Estimates, from a fitted model

Columns: ML-estimated C33 [GPa]; ML-estimated incompressibility [gigapascals]; ML-estimated mean atomic volume [Å³]
Y3FeSi3Ge15B13 250 129 13.64
TbErFe4B4 220 130 11.87
Ca6CdSb5 69 40.6 30.1
HoAs2 160 81 21.2
Mg0.99Mn0.01H2O2 49 40.8 8.19
Ti1.32Fe0.68O3 (R-3) 260 164 11.17
BaBrK 20 12.1 48.4
LuCo2B2C 330 211 10.46
Ga0.6As0.4 100 60 21.9
Ca2V2Ge2O11 180 103 12.12